Approximate values from a learned model (not first-principles results).

ML-r2SCAN with spin–orbit coupling gives RbVF6 (Imm2) a magnitude of the valence-band spin splitting of 0.0 meV. ML-r2SCAN with spin–orbit coupling predicts that Li2MoNiH6 (#1) has a magnitude of the valence-band spin splitting of 11.8 meV.